silver bismuth ditelluride (AgBiTe2) (space group P-3m1, trigonal) by ML-r2SCAN+rVV10, quasi-harmonic to first order => r2SCAN-calculated average linear thermal expansivity at T = 300 K 20.7 ppm/°C
Mg2Ni4SiSb (space group P4/mmm, tetragonal) by ML-r2SCAN, quasi-harmonic to first order => r2SCAN-calculated average linear thermal expansivity at T = 300 K 18.2 ppm/°C
V3InW3Au (space group Pmmm, orthorhombic) by ML-r2SCAN, quasi-harmonic to first order => r2SCAN-calculated average linear thermal expansivity at T = 300 K 7.4 ppm/°C
Mn6Al4NiGeB4 (space group Cmmm, orthorhombic) by ML-r2SCAN, quasi-harmonic to first order => r2SCAN-calculated average linear thermal expansivity at T = 300 K 12.1 ppm/°C
Mg4Zr3GeO12 (space group R-3, rhombohedral) by ML-r²SCAN => average linear thermal expansivity at T = 300 K 7.8 ppm/°C
CoRu3 (space group P-6m2, hexagonal) by ML-r²SCAN => average linear thermal expansivity at T = 300 K 8.5 ppm/°C
La3Y3Zn10Se17S2 (space group C2/m, monoclinic) by ML-r2SCAN, quasi-harmonic to first order => r2SCAN-calculated average linear thermal expansivity at T = 300 K 9.6 ppm/°C
Ba12RhPd5 (space group P2, monoclinic) by ML-r2SCAN+rVV10, quasi-harmonic to first order => r2SCAN-calculated average linear thermal expansivity at T = 300 K 15.4 ppm/°C
F3AsTe3 (space group P63/m, hexagonal) by ML-r2SCAN, quasi-harmonic to first order => r2SCAN-calculated average linear thermal expansivity at T = 300 K 26.2 ppm/°C
CeCdAsN (space group P4/nmm, tetragonal) by ML-r2SCAN, quasi-harmonic to first order => r2SCAN-calculated average linear thermal expansivity at T = 300 K 12.3 ppm/°C
Zr3Ni3Sb4 (space group I-43d, cubic) by ML-r2SCAN, quasi-harmonic to first order => r2SCAN-calculated average linear thermal expansivity at T = 300 K 10.8 ppm/°C
Ag2CdGeS4 (space group I-4) by ML-r²SCAN => average linear thermal expansivity at T = 300 K 5.9 ppm/°C
Y2Ti9Fe4Si5Ge (space group R3m) by ML-r2SCAN, quasi-harmonic to first order => r2SCAN-calculated average linear thermal expansivity at T = 300 K 8.5 ppm/°C
ReC4O4Cl (space group P3) by ML-r²SCAN => average linear thermal expansivity at T = 300 K 23.0 ppm/°C
Hf3Ge4 (space group R-3, rhombohedral) by ML-r²SCAN => average linear thermal expansivity at T = 300 K 10.6 ppm/°C
Nb3MoCo2 (space group C2/c, monoclinic) by ML-r²SCAN => average linear thermal expansivity at T = 300 K 6.8 ppm/°C
NiGaSn (space group F-43m, cubic) by ML-r2SCAN, quasi-harmonic to first order => r2SCAN-calculated average linear thermal expansivity at T = 300 K 14.4 ppm/°C
Na2Pt3Ge (space group R-3m) by ML-r²SCAN => average linear thermal expansivity at T = 300 K 15.1 ppm/°C
Y3Ni6Au2 (space group Im-3m, cubic) by ML-r2SCAN, quasi-harmonic to first order => r2SCAN-calculated average linear thermal expansivity at T = 300 K 12.8 ppm/°C
SrPbMo2O8 (space group I-4m2, tetragonal) by ML-r2SCAN, quasi-harmonic to first order => r2SCAN-calculated average linear thermal expansivity at T = 300 K 8.2 ppm/°C
ScTaGe4 (space group Amm2, orthorhombic) by ML-r2SCAN, quasi-harmonic to first order => r2SCAN-calculated average linear thermal expansivity at T = 300 K 10.7 ppm/°C
Mn5Ga3 (space group P63/mcm, hexagonal) by ML-r²SCAN => average linear thermal expansivity at T = 300 K 15.9 ppm/°C
Ca2Nb2S7 (space group C2, monoclinic) by ML-r2SCAN, quasi-harmonic to first order => r2SCAN-calculated average linear thermal expansivity at T = 300 K 14.5 ppm/°C
Li3InN2 (space group Ibam, orthorhombic) by ML-r²SCAN => average linear thermal expansivity at T = 300 K 17.8 ppm/°C